Estimates, from a fitted model

For each compound: ML-estimated hardness [GPa]; ML-estimated linear thermal expansion coefficient [ppm/K]; ML-estimated melting point [K]; ML-estimated average volume per atom [Å³]
Ni₃CuPrBa is 3.4 14 1057 19.5
BaCrS4 is 2.0 13 1215 25
RuCoSb6 is 4.9 10 1080 23
Co0.86Ni1.14Zn11 is 4.4 20 958 13.8
Mg0.99Al0.01B2 is 16 6.9 2003 9.7
Y₃N₂ is 6.3 9 2244 18.0
InBMo is 6.8 9 1707 14.0
B4CoDy is 19 7.6 2242 9.7